Calculated results with some random noise added

| formula | space group | case | method | remark | result |
|---|---|---|---|---|---|
| zinc-blende InP | - | substitutional O on the P site as a nearest neighbour of O occupying one P site | approximate HSE06 | - | binding energy (attraction positive) for O_P(+1) + O_P(+1) → O_P–O_P(+2) 0.01 eV |
| diamond (C) | - | complex of a Ge atom occupying a C site and an O_C substitution | approximate HSE06 | - | neutral-state association energy 1.62 eV |
| bixbyite In2O3 | - | complex of Zr substituting for In and the Zr_In substitutional defect at nearest-neighbour separation | approximate HSE06 | - | binding energy for all-neutral constituents 0 eV |
| zinc-blende CdTe | F-43m | H at an interstitial site and P on the Te sublattice side by side | approximate HSE06 | - | equilibrium binding energy at the conduction band's bottom 1.32 eV |
| diamond cubic Si | Fd-3m | B_Si-Pt_Si complex | approximate HSE06 | - | binding energy associated with B_Si(-1) + Pt_Si(+1) → B_Si–Pt_Si(0) 0.39 eV |
| sapphire (Al2O3) | - | chlorine replacing an oxygen atom next to germanium on the aluminum site | approximate HSE06 | - | pair binding energy (Cl_O(+1) + Ge_Al(-2) → Cl_O–Ge_Al(-1)) 2.15 eV |
| wurtzite GaN | P63mc | nearest-neighbor pair of a Mg atom occupying a Ga site and C substituting for N | approximate HSE06 | the host may rearrange around C_N(+3) | binding energy when E_F lies at the valence band's top 2.9 eV |
| wurtzite AlN | - | Ge on the Al site next to Sc on the Al site | approximate HSE06 | - | defect-pair binding energy for Ge_Al(+1) + Sc_Al(0) → Ge_Al–Sc_Al(+1) -0.34 eV |
| cassiterite (SnO2) | - | interstitial hydrogen beside a Ga_Sn substitution | approximate HSE06 | - | binding energy in the neutral charge state 3.61 eV |
| CuAu-I ordered InGaAs2 | - | C_As-Zn_Ga pair, an ordered alloy | approximate HSE06 | - | pair binding energy for a Fermi level at the valence band's top -0.25 eV |
| bixbyite Y2O3 | - | Si on Y's site next to Si on Y's site | approximate HSE06 | - | fixed-charge binding energy for Si_Y(+1) + Si_Y(+2) → Si_Y–Si_Y(+3) 0.33 eV |
| HfZrO4 | Pc | first-neighbour pair formed by the Zr vacancy and W substituting for Hf, an ordered alloy | approximate HSE06 | v_Zr(0) can rearrange into a lower defect; the host may rearrange around v_Zr(0); v_Zr can rearrange into a lower defect; a level of W_Hf–v_Zr may be missing | E_B (neutral) 4.62 eV |
| zinc-blende GaAs | - | single Zn atom replacing Ga next to a single Si atom replacing As | approximate HSE06 | - | binding energy with the Fermi level at the valence band's top 0.03 eV |
| alpha-quartz SiO2 | P3221 | H interstitial next to an extra, interstitial H atom | approximate HSE06 | - | energy gain upon H_i(-1) + H_i(+1) → H_i–H_i(0) 3.75 eV |
| 3C-SiC | F-43m | missing C atom paired with a vacant Si site | approximate HSE06 | v_Si can rearrange into a lower defect | energy gain upon v_C(+2) + v_Si(-1) → v_C–v_Si(+1) 3.35 eV |
| monoclinic ZrO2 | - | complex of substitutional Al on the Zr sublattice and Sr at a Zr site | approximate HSE06 | the host may rearrange around Al_Zr–Sr_Zr(-1); the host may rearrange around Sr_Zr(0) | stabilization energy of the pair in Al_Zr(-1) + Sr_Zr(0) → Al_Zr–Sr_Zr(-1) 1.72 eV |